Machine-learning estimates, not calculations

compound, functional, remark, work of separation [J/m²]
tetragonal titanium hydride (112) grown on cubic iron rhodium (100), surrogate r2SCAN+rVV10, -, 3.22
cubic lithium chloride (100) grown on C-type holmium oxide (110), surrogate r2SCAN+rVV10, -, 0.73
Cmc21 Mg2PN3(100) on I-42m Cu2CdSiTe4(110), surrogate r2SCAN+rVV10, -, 0.66
tetragonal tin monoxide (001) grown on orthorhombic ScAlN2(010) [wurtzite (10-10)], surrogate r2SCAN+rVV10, -, 0.92
hexagonal indium nitride (0001)A grown on cubic rubidium hexachloroplatinate (111), surrogate r2SCAN+rVV10, -, 0.87
Cmcm FeAl6(100) on C2/m Hf2Te(100), surrogate r2SCAN+rVV10, -, 1.77
Im-3 IrAs3(110) on F-43m TiCoSb(110), surrogate r2SCAN+rVV10, -, 2.79
tetragonal Nb4N5(100) grown on bcc vanadium(100), surrogate r2SCAN+rVV10, -, 4.81
P21/c MoO2(100) on C2/m TaTe2(20-1), surrogate r2SCAN+rVV10, -, 0.47
cubic AuZn(111) grown on cubic TiIr3(110), surrogate r2SCAN+rVV10, -, 4.11
Cmcm ZrTe5(010) on Fm-3m Mg2Si(111), surrogate r2SCAN+rVV10, this method failed a lab check: work of separation, 0.41
Mg-ended cubic perovskite-structured potassium magnesium fluoride (001)–cobalt aluminide (110) interface, surrogate r2SCAN+rVV10, this method failed a lab check: a work of adhesion's change between two substrates, 0.5